Estimates, from a fitted model

Columns: ML-estimated formation enthalpy [eV/atom]; ML-estimated linear thermal expansion coefficient [×10⁻⁶ K⁻¹]; ML-estimated hardness [HV]; ML-estimated bulk modulus K [GPa]; ML-estimated melting point [K]
Cu3BiSe4: -0.23 9 147 61 928
BaMg3Ru4O12 (R32): -1.96 11 1154 161 1622
Y2Se3: -2.14 10 281 55 1883
HgAu intermetallic: -0.06 27 59 84 686
Sr6HgPd3F19 (strontium mercury palladium fluoride): -3.15 16 281 70 1259
BaSiCl6: -2.07 27 109 23.2 657
BaEu2 intermetallic: -0.10 26 38.5 11.1 1017
CPt: 0.29 9 805 234 1492
GaH3 (gallane): 0.17 27 180 8.8 233
Fe0.6Sb1.4O4 (No. 136): -1.62 5.1 986 188 1630
H6In3O10Sb: -1.48 14 330 86 1136
Sr2HoSbO6: -3.04 8 751 147 2475
Co6SO12: -1.27 11 894 126 1367
NbV2: -0.09 7.3 461 185 2087
BaAl4Pt intermetallic (No. 63): -0.64 14 555 70 1480
NiIn4 intermetallic: -0.14 18 227 63 648
Cs4Mg2Ga3H17 (cesium magnesium gallium hydride): -0.25 28 197 15.6 610
NbAl1.8Cu0.2 intermetallic: -0.41 10 821 143 1747
Be2Si: -0.08 7.5 1329 105 1617
In0.8As0.2: -0.07 17 125 41.4 525
Zn(NaO)2: -1.64 19 318 62 1231
SeF6 (selenium hexafluoride): -1.62 35 97 6.9 154
DySb2 (dysprosium diantimonide): -0.85 13 271 62 1551
Cd2N6 (cadmium nitride): 0.53 21 183 38.6 659
VGaS4: -0.80 12 288 25.9 1096
Y5Pd24 intermetallic: -0.53 11 347 150 1909
AlTlCl6 (aluminum thallium chloride): -1.31 28 81 9.3 399
CuH3.96AsO5.5F0.04: -1.14 13 300 42.0 744
BO (boron monoxide): -2.08 10 1256 43.1 1035
Y5Co2 intermetallic: -0.16 13 248 49.1 1074
RbBrCl2: -1.22 48 38.3 9.9 425